NbCo2Ba9 [P4/mmm] / ML-r2SCAN / largest spin moment within a sphere 1.66 μB
Ge2VN3 [P2_1/m] / ML-r2SCAN / largest spin moment within a sphere 1.21 μB
CoZnGe [Cmcm] / ML-r2SCAN / largest spin moment within a sphere 0.62 μB
MgFeB [P2/m] / ML-r2SCAN / largest spin moment within a sphere 1.73 μB
Al6VGa2O12 [Pc] / ML-r2SCAN / largest spin moment within a sphere 2.05 μB
LaV4Si2 [I-43m] / ML-r2SCAN / largest spin moment within a sphere 1.22 μB
Sc5Fe2Pd [I4/mcm] / ML-r2SCAN / largest spin moment within a sphere 2.27 μB
PuZn2 [Imma] / ML-r2SCAN / largest spin moment within a sphere 5.10 μB
NaNb6RuAuS [Pm-3m] / ML-r2SCAN / largest spin moment within a sphere 0.29 μB
NiGeMoO6 [Pm] / ML-r2SCAN+U / largest spin moment within a sphere 1.69 μB
MgMnWO6 [P42nm] / ML-r2SCAN+U / largest spin moment within a sphere 2.59 μB
CaMnGa4Te2O12 [P-1] / ML-r2SCAN+U / largest spin moment within a sphere 4.19 μB
Mg8Ti16FeRu7C8 [P4/mmm] / ML-r2SCAN / largest spin moment within a sphere 1.90 μB
Sr2PoOsO6 [P2_1/c] / ML-r2SCAN / largest spin moment within a sphere 1.12 μB
BeFeSi2O6 [C2/c] / ML-r2SCAN+U / largest spin moment within a sphere 3.49 μB
Ta6CoRu5 [Immm] / ML-r2SCAN / largest spin moment within a sphere 1.68 μB
NiB2As2P [Cm] / ML-r2SCAN / largest spin moment within a sphere 0.49 μB
Cu7Se2S2 [Cmmm] / ML-r2SCAN / largest spin moment within a sphere 0.28 μB
ScVNi6 [P1] / ML-r2SCAN / largest spin moment within a sphere 0.51 μB
Ca2IrPt7P3 [I-4m2] / ML-r2SCAN / largest spin moment within a sphere 0.76 μB
Cr5F8 [C2/m] / ML-r2SCAN+U / largest spin moment within a sphere 3.27 μB
ScSr4Fe [P2_1/m] / ML-r2SCAN / largest spin moment within a sphere 2.53 μB
YAuRu2O6 [P2_1/c] / ML-r2SCAN / largest spin moment within a sphere 1.13 μB
BiMnO(PO4) [P2_1/c] / ML-r2SCAN+U / largest spin moment within a sphere 4.26 μB
Ca6Y3Fe4Ru2Pt21 [R-3m] / ML-r2SCAN / largest spin moment within a sphere 3.26 μB
SrHfCo2Al [Imm2] / ML-r2SCAN / largest spin moment within a sphere 1.17 μB
GdMnFeSi2 [I-4m2] / ML-r2SCAN / largest spin moment within a sphere 6.93 μB
HfCo2Pd [P4/mmm] / ML-r2SCAN / largest spin moment within a sphere 1.61 μB
FeMnVGe [F-43m] / ML-r2SCAN / largest spin moment within a sphere 1.41 μB
ZrNi3Ga2 [P-3m1] / ML-r2SCAN / largest spin moment within a sphere 0.29 μB
Fe9Bi4O9F18 [P-1] / ML-r2SCAN+U / largest spin moment within a sphere 3.97 μB
Tb2Ta6Re4Ag5Au [Cmmm] / ML-r2SCAN (remark: 4f moments left out) / largest spin moment within a sphere 0.25 μB